{"compound": "β-In0.5Ga1.5O3/β-Al0.25Ga1.75O3 on β-Al0.5In0.5GaO3(010)", "method": "an ML model of a dielectric-dependent hybrid with spin–orbit coupling", "remark": "this method failed a lab check", "Ec(second layer) - Ec(first layer) [eV]": 0.57}
{"compound": "Y2O3(110) (Ia-3) covered by Sr3BiN(110) (Pm-3m)", "method": "ML-r2SCAN+rVV10", "remark": "this method failed a lab check", "work of separation [J m⁻²]": 1.04}
{"compound": "InCTe", "space_group": "P-6m2", "method": "ML-r2SCAN+rVV10", "predicted band gap [eV]": 0.00}
{"compound": "PtZn3PbS5", "space_group": "P1", "system": "Pt vacancy", "method": "ML-DD-RSH-CAM", "remark": "further charges may be stable", "charge-state transition level (-/0) referenced to the VBM [eV]": 0.58}
{"compound": "LaNaPb2Se4", "space_group": "No. 2", "method": "ML-r2SCAN and r2SCAN+rVV10", "static dielectric constant ε0": 42.8}
{"compound": "IrNiW2 (011) surface", "space_group": "No. 25", "method": "ML-r²SCAN", "work function [eV]": 4.74}
{"compound": "CoMgNi (001) surface", "space_group": "No. 38", "method": "ML-r²SCAN", "work function [eV]": 3.87}
{"compound": "lithium niobite (LiNbO2)", "system": "H_i", "method": "ML-r2SCAN with HSE06 band edges", "remark": "further charges may be stable", "charge-state transition level (0/+) referenced to the VBM [eV]": 1.68}
{"compound": "amorphous Si0.46Y0.27Al0.27O1.26N0.31", "method": "an ML model of a learned potential", "mass per unit volume [g/cm3]": 3.46}
{"compound": "AcAl3Te6", "space_group": "P4/ncc", "system": "Ca on Al's site", "method": "ML-r2SCAN+rVV10 with HSE06 band edges", "remark": "further charges may be stable", "charge-state transition level (-/0) referenced to the VBM [eV]": 0.38}
{"compound": "AlGaI8La2", "space_group": "No. 8", "method": "ML-r2SCAN+rVV10", "incompressibility [GPa]": 12.1}
{"compound": "Be3O4Sr (10-11) surface", "space_group": "No. 182", "method": "ML-r²SCAN", "surface energy σ [J m⁻²]": 1.34}
{"compound": "Pm-3m ZrIr3(111) on Pn-3m SiC2N4(111)", "method": "ML-r2SCAN+rVV10 with HSE06 band edges", "remark": "this method failed a lab check", "electron injection barrier [eV]": 2.79}
{"compound": "ScIr on diamond(110)", "method": "ML-r2SCAN with HSE06 band edges", "remark": "this method failed a lab check", "electron injection barrier [eV]": 4.29}
{"compound": "Pt3Sn(111) in contact with HfSiO4(101) (zircon structure)", "method": "ML-r2SCAN+rVV10", "remark": "this method failed a lab check", "work of separation [J m⁻²]": 1.30}
{"compound": "a-SiO2/(C,Sc)Ox/a-HfO2 (C:Sc = 50:50 in the interlayer)", "method": "ML-r²SCAN", "remark": "a learned potential made the glass; this method failed a lab check; the HfO2 is largely crystalline", "Vth shift [V]": -0.308}